However they are worded, all statements below give machine-learned estimates of the named method's results, not calculations or measurements. Some random noise has been added.

With surrogate r2SCAN meta-GGA, the segregation energy per atom (most stable interface position minus a position inside the semiconductor) for substitutional Al on the Si site in the interfacial region of Zr₅Pb₃/silicon(100) (remark: an idealized interface) is -0.9 eV.
The surrogate HSE06 hybrid DFT number for the E_b for neutral pair from neutral constituents (positive if bound) of the Fe–Sb complex (Feᵢ–Sb_Si) in zincblende SiGe (chemically ordered alloy) is 0.40 eV.
The table lists the surrogate HSE06 hybrid DFT pair binding energy (neutral defects, > 0 is attractive) for sodium incorporated on the aluminum sublattice complexed with interstitial vanadium in wurtzite AlN as 7.5 eV.
[surrogate r²SCAN+rVV10] The work of separation (relaxed separated slabs minus the joined interface, per unit area, with the impurity on its preferred side) for Al₃Sc(111)/aluminum fluoride (011̄2) with an amount of C equivalent to 2/3 ML between film and substrate (remark: this method failed a lab check: a work of adhesion's change between two substrates) is about 1.1 J m-2.
Our surrogate HSE06 hybrid DFT estimate of the binding energy (positive if they attract) (between neutral defects) for a Ta–Al defect pair ($\mathrm{Ta_{i}}$–$\mathrm{Al_{Ti}}$) in anatase TiO$_2$ is 3.6 eV.
The table lists the surrogate HSE06 hybrid DFT interstitial binding energy (relative to the existing neutral cluster and a distant neutral interstitial, positive if bound) for a vacancy decorated with four S on adjacent substitutional sites in germanium (Ge) with the Ag_i defect attached as 2.12 eV.
The value we adopt for the surrogate r2SCAN meta-GGA relaxed film-substrate work of separation of tantalum(V) nitride (110) coated with platinum(111), with 9.8e14 atoms/cm² of N at the boundary (remark: not checked against measurements) is about 0.3 J m-2.
At the surrogate r2SCAN meta-GGA level, the minimum segregation energy (interface minus semiconductor interior, at the most favourable site) for a substitutional S atom at the silicon(111) face beneath a layer of trimolybdenum phosphide (remark: an idealized interface) is -2.0 eV.
The surrogate HSE06 hybrid DFT data give the complex binding energy for neutral defects (energy cost of separating the pair) for the Na–vacancy complex (NaZn–VZn) in ZnTe (zinc telluride) (F-43m, No. 216) as 0.4 eV.
Note that the surrogate r2SCAN meta-GGA segregation energy per dopant atom for the yttrium antimonide/silicon(100) interface with interstitial C (remark: an idealized interface) is -2.0 eV.
Our surrogate r2SCAN meta-GGA estimate of the bulk-to-interface segregation energy for substitutional Ga at the buried interface of osmium-covered SiGe(100) (remark: an idealized interface) is -1.0 eV.
For a system consisting of O-site P paired with Si-site Pd in sinoite (disilicon dinitride oxide), the surrogate HSE06 hybrid DFT binding energy (positive if they attract) (between neutral defects) is 3.3 eV.
For the relaxed work of separation (cost per unit area of detaching the film, with the impurity on the more favourable face) for a layer of copper(111) on a substrate of lithium fluoride (110) with O at an areal density of 13.4 nm^-2 sandwiched between them (remark: this method failed a lab check: a work of adhesion's change between two substrates), the surrogate r²SCAN+rVV10 value is 0.7 J m-2.
Checked the surrogate HSE06 hybrid DFT binding energy (neutral defects, energy cost of separating the pair) for the Y–Pt complex (Y(Ge)–Pt(i)) in zinc-blende SiGe (ordered alloy phase) and got 2.9 eV.
Using surrogate HSE06 hybrid DFT, we find that the trapping energy (energy released when the neutral cluster binds one more neutral interstitial) for the BV complex in diamond-cubic Ge (Fd-3m) after capturing the Ag interstitial is 3.7 eV.
Within the surrogate HSE06 hybrid DFT approximation, the binding energy (positive if they attract) (between neutral defects) for the Ta_i–As_Zn complex in wurtzite ZnO takes the value about 2.94 eV.
Surrogate r²SCAN+rVV10 | a layer of tungsten(110) on a substrate of ditantalum boride (101) with a sheet density of 4.6e14 F atoms per cm² sandwiched between them (remark: this method has passed no lab check, and failed one on pairs that react) | separation energy per unit area (after relaxation, impurity kept on the side that minimizes the energy) | about 2.10 J m-2
As for an interstitial Pd atom attached to the vacancy-dopant cluster N3V in diamond-cubic Ge, the incremental binding energy (separate cluster and interstitial minus the combined complex, all neutral) with surrogate HSE06 hybrid DFT comes out at 1.6 eV.
